Rough figures, taken from calculations and perturbed at random.

For Ga migration by the vacancy mechanism in YOF (R-3m, rhombohedral, on Y's site, paired with a vacancy of Y, charge -3), the migration barrier (within the (0 0 1) plane) expected from approximate HSE06 hybrid DFT is 3.1 eV.
Density functional theory with approximate r2SCAN meta-GGA puts the migration barrier (in all three dimensions) for Ga-vacancy-assisted migration of Ga-site Zr in GaAs (F4̄3m, #216, zinc-blende, -2 charge state) at 1.99 eV.
The migration barrier (in all three dimensions) for migration of the Fe interstitial in Sc₂O₃ (Ia3̄, #206, bixbyite, +3 charge state, unpaired electrons: 5), according to approximate HSE06 hybrid DFT, is about 1.83 eV.
The migration barrier (within the (0 0 1) plane) that approximate r2SCAN meta-GGA assigns to Ni migration by the interstitial mechanism in InGaAs2 (P-4m2, ordered zinc-blende, charge +1, unpaired electrons: 1) (remark: The search reached its limit of time before it had tried every likely hop, so a lower path is likelier than usual) is 0.1 eV.
For migration of the Co interstitial in TiO₂ (I4₁/amd, #141, anatase, +3 charge state, unpaired electrons: 2), the approximate r2SCAN meta-GGA migration barrier (in all three dimensions) is about 0.94 eV.
